Surrogate-model predictions

cubic CuAu$_3$(110) grown on orthorhombic YScO$_3$(100) was studied in ML-estimated r²SCAN+rVV10 (remark: this method failed a lab check: work of separation), where its interface separation energy equals 1.5 J/m^2.

Within ML-estimated r²SCAN+rVV10, cubic InP(110) grown on cubic ZnAl$_2$O$_4$(110) is found to have an interface separation energy of 1.14 J/m^2.

Within ML-estimated r²SCAN+rVV10, P4/mmm PdHg(101) on I4/mcm CsN3(100) (remark: this method failed a lab check: work of separation) is found to have an interface separation energy of 0.48 J/m^2.

Ni(001) deposited on Re-terminated ReB$_2$(0001) (rhenium diboride type) was studied in ML-estimated r²SCAN+rVV10 (remark: this method has passed no lab check, and failed one on pairs that react), where its work of interfacial separation per unit area equals 5.6 J/m^2.

Within ML-estimated r²SCAN+rVV10, Ba(110) on NaF(110) (rock salt structure) (remark: this method failed a lab check: a work of adhesion's change between two substrates) is found to have a work of interfacial separation per unit area of 0.54 J/m^2.

Within ML-estimated r²SCAN+rVV10, tetragonal Ba$_4$As$_2$O(110) grown on tetragonal SrBr$_2$(110) is found to have an interface separation energy of 0.65 J/m^2.

tetragonal AlInP$_2$(112) [zincblende (110)] grown on orthorhombic ZrGeTe$_4$(010) was studied in ML-estimated r²SCAN+rVV10, where its interface separation energy equals 0.37 J/m^2.

tetragonal SnO$_2$(110) grown on tetragonal Na$_2$HgO$_2$(001) was studied in ML-estimated r²SCAN+rVV10, where its interface separation energy equals 0.61 J/m^2.

Within ML-estimated r²SCAN+rVV10, C2/m Gd3BiO3(20-1) on Fm-3m AgBr(100) is found to have an interface separation energy of 1.41 J/m^2.

tetragonal LuVO$_4$(100) grown on rhombohedral Ge$_4$As$_2$Te$_7$(0001) was studied in ML-estimated r²SCAN+rVV10, where its interface separation energy equals 0.33 J/m^2.

tetragonal CoSn$_2$(110) grown on tetragonal V$_5$Si$_3$(101) was studied in ML-estimated r²SCAN+rVV10, where its interface separation energy equals 3.08 J/m^2.

orthorhombic Hf$_3$AlN(001) grown on tetragonal MoO$_2$(100) was studied in ML-estimated r²SCAN+rVV10, where its interface separation energy equals 3.06 J/m^2.

monoclinic Pt$_3$Si(110) grown on cubic LaPt$_2$(111) was studied in ML-estimated r²SCAN+rVV10, where its interface separation energy equals 3.61 J/m^2.

Within ML-estimated r²SCAN+rVV10, tetragonal TaRu(111) grown on trigonal Pd$_3$P$_2$S$_8$(0001) (remark: this method failed a lab check: work of separation) is found to have an interface separation energy of 1.26 J/m^2.

Within ML-estimated r²SCAN+rVV10, tetragonal MgGeP$_2$(110) grown on cubic SiGe(110) is found to have an interface separation energy of 2.33 J/m^2.

Within ML-estimated r²SCAN+rVV10, tetragonal TiAl$_3$(001) grown on monoclinic SrNb$_2$O$_6$(010) (remark: this method failed a lab check: work of separation) is found to have an interface separation energy of 1.84 J/m^2.

P4/nmm AgLaOS(001) on Pm-3m TlCl(100) was studied in ML-estimated r²SCAN+rVV10, where its interface separation energy equals 0.78 J/m^2.

trigonal Sb$_2$Te(0001) grown on cubic K(100) was studied in ML-estimated r²SCAN+rVV10, where its interface separation energy equals 0.87 J/m^2.

cubic BN(110) grown on orthorhombic GeS(100) was studied in ML-estimated r²SCAN+rVV10, where its interface separation energy equals 0.39 J/m^2.

Within ML-estimated r²SCAN+rVV10, hexagonal Mo$_2$GaC(10$\bar{1}$2) grown on orthorhombic MoGe$_2$(001) is found to have an interface separation energy of 3.09 J/m^2.

Within ML-estimated r²SCAN+rVV10, hexagonal Tm(10$\bar{1}$0) grown on orthorhombic SrZnO$_2$(001) (remark: this method failed a lab check: work of separation) is found to have an interface separation energy of 3.31 J/m^2.

cubic VIr$_3$(110) grown on rhombohedral NdAlO$_3$(01$\bar{1}$2) was studied in ML-estimated r²SCAN+rVV10 (remark: this method failed a lab check: work of separation), where its interface separation energy equals 2.15 J/m^2.

Within ML-estimated r²SCAN+rVV10, cubic SrSe(100) grown on cubic SrTiO$_3$(100) is found to have an interface separation energy of 0.69 J/m^2.

Within ML-estimated r²SCAN+rVV10, cubic SrTl(111) grown on cubic SiC$_2$N$_4$(100) (remark: this method failed a lab check: work of separation) is found to have an interface separation energy of 1.88 J/m^2.